Estimates for ideal, clean interfaces

Crystal  Theory  Remark  Work of separation W_sep [J m⁻²]
Pd (111) [Fm-3m] grown on InTe (110) [Fm-3m]  estimated r²SCAN+rVV10  -  2.27
film of Mo (110) on YSi (010)  estimated r²SCAN+rVV10  this method has passed no lab check, and failed one on pairs that react  2.84